Machine-learning estimates for possibly hypothetical materials:

Ti3Fe10MoW16 (No. 136) | ML-DFT (r2SCAN) | modulus of rigidity (G): 115 GPa
Li6MgI8 (Fm-3m) | ML-DFT (r2SCAN) | modulus of rigidity (G): 11.7 GPa
YInO3/YScO3 on KNbO3(001) | an ML model of a dielectric-dependent hybrid + spin-orbit coupling (remark: this method failed a lab check) | ΔE_v (first layer relative to the second layer): 0.11 eV
ZnxCd1−xSe (x = 0.3125)/In0.5Ga0.5As0.5P0.5 heterostructure, coherently strained to (001)-oriented InP | ML-HSE06 + spin-orbit coupling (remark: this method failed a lab check) | ΔE_v (first layer relative to the second layer): -0.64 eV
Ca3Au2Bi (No. 164) | ML-DFT (r2SCAN) | electrical resistivity at 300 K: 55 μΩ-cm
C12H12F3NO3S (No. 1) | ML-r2SCAN+rVV10 | K_0: 12.0 GPa
Ni3Si deposited on amorphous HfO2, interfacial oxygen 4.5 nm⁻² | ML-DFT (r2SCAN) (remark: a learned potential made the glass) | unrelaxed W_ad: 3.04 J/m2
ErAuGe (No. 216) | ML-DFT (r2SCAN) | ε_inf: 20.9
Tl2PbCl4 (No. 11) | ML-r2SCAN+U+rVV10 | hole effective mass: 1.23 m0
Cs2Be2V2S3O3 (No. 57), S_Cs | ML-DD-RSH-CAM (remark: further charges may be stable) | (+/0) CTL above the VBM: 1.02 eV
InSb/In0.6875Ga0.3125As0.5P0.5 heterostructure, coherently strained to (001)-oriented In0.25Al0.75Sb | ML-HSE06 + spin-orbit coupling (remark: this method failed a lab check) | ΔE_v (first layer relative to the second layer): 0.61 eV
amorphous Lu0.8Hf0.2O1.6/GaN | ML-r2SCAN with hybrid band edges (remark: a learned potential made the glass; this method failed a lab check) | conduction band offset (insulator minus the semiconductor): 1.48 eV
SnGe2O6(101) surface (No. 136) | ML-DFT (r2SCAN) | ionization energy: 8.04 eV
IrAl2Si2 (No. 12) | ML-DFT (r2SCAN) | Drude plasma frequency: 4.44 eV
stack with a mixed oxide of thulium (75%) and ytterbium (25%) between amorphous SiO2 and amorphous HfO2 | ML-DFT (r2SCAN) (remark: a learned potential made the glass; this method failed a lab check; the HfO2 is largely crystalline) | V_t shift: -0.264 V
Ca2Ir3O8(100) surface (No. 12) | ML-RPBE | adsorption energy of CO calculated with the RPBE functional: -0.99 eV
Cs4PrLa2BiSeTe7(11-20) surface (No. 156) | ML-DFT (r2SCAN) | surface energy: 0.38 J/m2
Os(0001) in contact with ruthenium diboride-structured OsB2(210) | ML-r2SCAN+rVV10 (remark: this method failed a lab check) | ideal work of separation (W_sep): 4.10 J/m2
Cs3Nd3Be2Sb6Te16Se (No. 86) | ML-r2SCAN+rVV10 | mean κ_lat at 300 K with no phonon–isotope scattering (r2SCAN phonon BTE): 0.49 W/mK
Ce2Pa3Si5Te5 (No. 139) | ML-r2SCAN+rVV10 | modulus of rigidity (G): 42.9 GPa
Hf4Nb6CdSn4C8 (No. 10) | ML-DFT (r2SCAN) | enthalpy of formation: -0.64 eV atom⁻¹
LiBiTe2 (No. 166), absolute temperature 300 K | ML-DFT (r2SCAN) | lattice thermal conductivity κ_l in the absence of isotopic disorder: 0.95 W/mK
Ca2Mn4Re4B5Au5 (No. 139) | ML-DFT (r2SCAN) | K_0: 140 GPa
CsCl2CuSe4(130) surface (No. 63), from the bulk band edges | ML-hybrid DFT (HSE06) | ionization energy: 5.60 eV
amorphous Ta37Cu18Sc14Al31 | ML-DFT (r2SCAN) (remark: a learned potential made the glass) | formation energy per atom: -0.09 eV atom⁻¹
amorphous Se0.66S0.19Ge0.09Sb0.06 | ML-r2SCAN+rVV10 (remark: a learned potential made the glass) | Young's modulus (Y): 12.6 GPa
amorphous B63Zn37 oxide | ML-r2SCAN+rVV10 (remark: a learned potential made the glass) | dens.: 3.33 g/cc
ScTa2C3 (P-3m1), (0001) surface | ML-RPBE | adsorption energy of CO calculated with the RPBE functional: -2.00 eV
amorphous Al0.37Mg0.38Bi0.25O1.31 | ML-DFT (r2SCAN) (remark: a learned potential made the glass) | static dielectric constant ε_0: 13.1
Co2Mn3Ti(PO4)6(01-1) surface (No. 1) | ML-r2SCAN+U | surface energy: 0.74 J/m2
Ru(0001) in contact with wolframite-structured MgWO4(010) | ML-r2SCAN+rVV10 with HSE06 band edges | Schottky barrier height for electrons: 0.70 eV
amorphous SiO2/HfO2 with an oxide layer of 75% Pb and 25% Rb | ML-DFT (r2SCAN) (remark: a learned potential made the glass; this method failed a lab check; the HfO2 is largely crystalline) | V_t shift: -1.283 V